Output of a DFT surrogate (not simulated directly).

Calculations on the (10-1) surface of Ti3NbZn (C2/m) with ML-r2SCAN yield a ΔE_CO* (r2SCAN) of -3.5 eV.